# Properties predicted by machine learning for real and hypothetical materials

Task: estimate the ML-r2SCAN result for Y2Pt4MgAl (P-3m1).
Answer: estimated band gap E$_{g}$ 0.00 eV

Q: What does ML-r2SCAN give for Sc$_{2}$MgZn (P4/mmm, #123)?
A: The estimated band gap E$_{g}$ is 0.00 eV.